Output of a DFT surrogate for materials that may not exist (not calculations).

With ML-r2SCAN, we obtain for La$_8$ZnFe$_2$Ag (space group Immm) an interband ε2 (1.25 eV) of 37.
Calculations on HfCo$_6$Pd (space group I4/mmm) with ML-r2SCAN yield an interband ε2 (1.25 eV) of 39.
With ML-r2SCAN, we obtain for Rh$_6$Ni$_5$Co (space group P3m1) an interband ε2 (1.25 eV) of 51.
Calculations on Co$_5$Pt$_4$Ge (space group P4/m) with ML-r2SCAN yield an interband ε2 (1.25 eV) of 38.
With ML-r2SCAN+rVV10, we obtain for Y$_8$GeSb$_3$Te$_4$ (space group R-3m) an interband ε2 (1.25 eV) of 1.4.
With ML-r2SCAN, we obtain for Ni$_3$Zn$_7$ (space group C2/m) an interband ε2 (1.25 eV) of 10.
With ML-r2SCAN, we obtain for La$_3$Zn$_4$Al$_4$ (space group Immm) an interband ε2 (1.25 eV) of 27.
Calculations on Ca$_2$Ga$_3$Al$_4$Si (space group P-4m2) with ML-r2SCAN yield an interband ε2 (1.25 eV) of 17.
With ML-r2SCAN, we obtain for Ta3TiV12S4 (space group P4/nmm) an interband ε2 (1.25 eV) of 38.
Calculations on Na$_4$CaCo$_2$Sn$_{15}$ (space group R-3m) with ML-r2SCAN yield an interband ε2 (1.25 eV) of 41.
Calculations on Ca$_2$Mg$_2$Cu (space group Ibam) with ML-r2SCAN yield an interband ε2 (1.25 eV) of 23.
Calculations on Y$_3$Pt$_4$Si$_6$ (space group P2$_1$/m) with ML-r2SCAN yield an interband ε2 (1.25 eV) of 19.
Calculations on Ba2Zn5Sn3 (space group Pm-3n) with ML-r2SCAN yield an interband ε2 (1.25 eV) of 24.
With ML-r2SCAN, we obtain for NbCoNiSi (space group F-43m) an interband ε2 (1.25 eV) of 29.
With ML-r2SCAN, we obtain for CoPd$_2$Ga (space group P4/mmm) an interband ε2 (1.25 eV) of 33.
Calculations on Co$_8$IrS$_8$ (space group Fm-3m) with ML-r2SCAN yield an interband ε2 (1.25 eV) of 28.
With ML-r2SCAN, we obtain for KBaFeH$_6$ (space group F-43m) an interband ε2 (1.25 eV) of 0.18.
With ML-r2SCAN, we obtain for CaRuSb$_2$ (space group P4/nmm) an interband ε2 (1.25 eV) of 20.
Calculations on Zr3Pt3Zn2In (space group Amm2) with ML-r2SCAN yield an interband ε2 (1.25 eV) of 18.
With ML-r2SCAN, we obtain for Sr$_6$Al$_7$Ga$_4$Pt$_7$ (space group Pmn2$_1$) an interband ε2 (1.25 eV) of 26.
Calculations on MgNi$_2$Bi (space group P3) with ML-r2SCAN+rVV10 yield an interband ε2 (1.25 eV) of 30.
Calculations on Li$_2$Pt (space group P6/mmm) with ML-r2SCAN yield an interband ε2 (1.25 eV) of 6.
With ML-r2SCAN, we obtain for GaCu$_5$ (space group F-43m) an interband ε2 (1.25 eV) of 15.
Calculations on MgFeSn$_2$Pd$_8$ (space group Cmmm) with ML-r2SCAN yield an interband ε2 (1.25 eV) of 36.
Calculations on Pr2ScRh2 (space group Immm) with ML-r2SCAN yield an interband ε2 (1.25 eV) of 28.
Calculations on MgZn$_9$Pd$_{14}$Pt$_9$ (space group C2/m) with ML-r2SCAN yield an interband ε2 (1.25 eV) of 34.
Calculations on Hf3Ge (space group I-4) with ML-r2SCAN yield an interband ε2 (1.25 eV) of 28.
With ML-r2SCAN, we obtain for TaPt5Rh4 (space group P4/mmm) an interband ε2 (1.25 eV) of 47.
With ML-r2SCAN, we obtain for TaV$_2$Nb$_2$Si$_{10}$ (space group I4/mmm) an interband ε2 (1.25 eV) of 16.
Calculations on Ba$_3$Ca$_3$Hf$_5$Si$_{15}$Sn$_2$ (space group R-3m) with ML-r2SCAN yield an interband ε2 (1.25 eV) of 23.
Calculations on SrTa$_6$S$_8$ (space group R-3) with ML-r2SCAN yield an interband ε2 (1.25 eV) of 4.3.
Calculations on Ti$_3$Ta$_2$MoB$_4$ (space group P2/m) with ML-r2SCAN yield an interband ε2 (1.25 eV) of 23.